# Neural-network predictions

ML-HSE06 + spin-orbit coupling predicts that the Cd₀.₅Mg₀.₅Te–MgTe heterointerface, (001) orientation, at the in-plane lattice constant of Hg₀.₀₆₂₅Cd₀.₉₃₇₅Te (remark: this method failed a lab check) has a VBO (Cd₀.₅Mg₀.₅Te − MgTe) of 0.34 eV.
ML-HSE06 + spin-orbit coupling predicts that Ge/Si0.8125Ge0.1875 on GaAs(001) (remark: this method failed a lab check) has a VBO (Ge − Si₀.₈₁₂₅Ge₀.₁₈₇₅) of 0.51 eV.
ML-DFT-HSE06 predicts that SmWN3 (space group R3c) (remark: 4f levels left out) has an estimated band gap Eg of 2.10 eV.
ML-DFT-r2SCAN gives the CdSe(0001̄)–V₃Pd interface an interfacial energy γ of 0.49 J m⁻².
ML-r²SCAN+rVV10 predicts that monoclinic CsAgTiTe₃ (space group C2/m, monoclinic) has an effective mass of holes of 0.62 m_0.
ML-r²SCAN+rVV10 with HSE06 band edges predicts that the TaSe₂/single-layer ZrSe₂ junction (remark: this method failed a lab check) has an electron injection barrier of 0.64 eV.
ML-DFT-r2SCAN predicts that the Tl–S antisite pair in orthorhombic thallous sulfide (Tl₂S) (space group Cmce, orthorhombic) (charge: 0) has an E_f (close antisite pair) of 2.12 eV.
ML-DFT-r2SCAN gives a (1 0 0) slab of orthorhombic Y₃Co₆Ni₄B₂ (space group Cmc2₁, orthorhombic) a workfunction of 3.81 eV.
ML-DFT-r2SCAN predicts that cubic F₂IrAg (space group Fm3̄m, cubic) has a bulk modulus B0 of 109 GPa.
ML-r²SCAN+rVV10 with HSE06 band edges predicts that SiC₂N₄(100) on top of cubic ZrO₂(110), fit 2 has a VBO (SiC₂N₄ − ZrO₂) of 0.78 eV.
ML-DFT-HSE06 gives Te on O's site in KY(SeO3)2 (space group Pm) (remark: further charges may be stable) an ε(−/0) − Ev of 3.55 eV.
ML-r²SCAN+rVV10 predicts that Cs2ZrSe3 (space group Cmcm) has an electron effective mass of 0.73 m_0.